Machine-learning estimates, not calculations

| compound | functional | remark | ideal work of separation [J/m²] |
|---|---|---|---|
| SmSI (0001) (R-3m) grown on PbTiO3 (210) (P4mm) | ML-estimated r²SCAN+rVV10 | - | 0.3 |
| Mo3Al2C (100) (P4132) grown on MoP (10-10) (P-6m2) | ML-estimated r²SCAN+rVV10 | - | 3.5 |
| V (111) (Im-3m) grown on SiS2 (100) (Ibam) | ML-estimated r²SCAN+rVV10 | this method failed a lab check: work of separation | 2.9 |
| SrBi2O4 (100) (C2/m) grown on Cs2SnCl6 (110) (Fm-3m) | ML-estimated r²SCAN+rVV10 | - | 0.2 |
| Ta2GaC (0001) (P63/mmc) grown on Xe (111) (Fm-3m) | ML-estimated r²SCAN+rVV10 | this method failed a lab check: work of separation | 0.2 |
| Hf2Si (101) (I4/mcm) grown on CoPt (001) (P4/mmm) | ML-estimated r²SCAN+rVV10 | - | 4.6 |
| Ir3Ge7 (100) (Im-3m) grown on TaMoN (001) (P4/nmm) | ML-estimated r²SCAN+rVV10 | - | 1.7 |
| GaSb (110) (F-43m) grown on Cr2O3 (0001) (R-3c) | ML-estimated r²SCAN+rVV10 | - | 0.7 |
| Li3TaO4 (001) (C2/c) grown on Cu2ZnSiTe4 (001) (I-42m) | ML-estimated r²SCAN+rVV10 | - | 0.7 |
| Pd (110) (Fm-3m) grown on Rb2Se (110) (Fm-3m) | ML-estimated r²SCAN+rVV10 | this method failed a lab check: work of separation | 1.3 |
| Co2MnSi (110) (Fm-3m) grown on ZrRh3 (110) (Pm-3m) | ML-estimated r²SCAN+rVV10 | - | 4.5 |
| Pm-3m LiTl(110) on Pnma Mg2SiO4(100) | ML-estimated r²SCAN+rVV10 | this method failed a lab check: work of separation | 1.2 |
| LaMg (110) (Pm-3m) grown on LaTaO4 (100) (P21/c) | ML-estimated r²SCAN+rVV10 | this method failed a lab check: work of separation | 1.6 |
| Bi2Ru2O7 (100) (Fd-3m) grown on NiB (010) (Cmcm) | ML-estimated r²SCAN+rVV10 | - | 1.3 |
| Pt(111) on Hf-ended SrHfO3(010) (orthorhombic perovskite structure) | ML-estimated r²SCAN+rVV10 | this method failed a lab check: a work of adhesion's change between two substrates | 1.5 |
| Lu (10-10) (P63/mmc) grown on Nb (100) (Im-3m) | ML-estimated r²SCAN+rVV10 | - | 3.3 |
| Fm-3m Ag(100) on P63/mmc Cr2AlC(0001) | ML-estimated r²SCAN+rVV10 | - | 3 |
| YbPd (110) (Pm-3m) grown on Pt (111) (Fm-3m) | ML-estimated r²SCAN+rVV10 | - | 3.5 |
| Sb (0001) (R-3m) grown on ZnTe (110) (F-43m) | ML-estimated r²SCAN+rVV10 | this method failed a lab check: work of separation | 0.2 |
| YB4 (100) (P4/mbm) grown on Pr2O2S (0001) (P-3m1) | ML-estimated r²SCAN+rVV10 | this method failed a lab check: work of separation | 1.8 |
| K (100) (Im-3m) grown on CaSnO3 (10-14) (R-3) | ML-estimated r²SCAN+rVV10 | this method failed a lab check: work of separation | 0.9 |
| CaPtO3 (010) (Cmcm) grown on Ca2PI (0001) (R-3m) | ML-estimated r²SCAN+rVV10 | - | 1.8 |
| C2/m Ni3Sn4(100) on R-3m NaErS2(10-14) | ML-estimated r²SCAN+rVV10 | this method failed a lab check: work of separation | 1.2 |
| Li3PO4 (100) (Pnma) grown on GdVO4 (110) (I41/amd) | ML-estimated r²SCAN+rVV10 | - | 0.6 |
| Gd2O3 (110) (Ia-3) grown on Rh2O3 (010) (Pbcn) | ML-estimated r²SCAN+rVV10 | - | 2.1 |
| NiB (110) (Cmcm) grown on Co2FeAl (110) (Fm-3m) | ML-estimated r²SCAN+rVV10 | - | 3.9 |
| P-62m TaN(10-10) on P-6m2 MoP(0001) | ML-estimated r²SCAN+rVV10 | - | 4.8 |
| PdTe (0001) (P63/mmc) grown on YSi (001) (Cmcm) | ML-estimated r²SCAN+rVV10 | - | 2.9 |
| Au (111)/GaN (11−20) stack | ML-estimated r²SCAN+rVV10 | this method failed its lab check | 1.3 |
| P63/mcm Ti5Si3(0001) on P42/nmc ZrO2(101) | ML-estimated r²SCAN+rVV10 | this method failed a lab check: work of separation | 2 |
| Pm-3m AuZn(110) on R-3m As(0001) | ML-estimated r²SCAN+rVV10 | - | 0.8 |
| I41/amd YSi2(001) on Pm-3m MgAu(100) | ML-estimated r²SCAN+rVV10 | - | 2.4 |